Surrogate-model predictions

InP (indium(III) phosphide), O_P–Fe_i pair by surrogate HSE06 (remark: shallow levels aren't counted) -> ε(2+/1+) − E_v 0.4 eV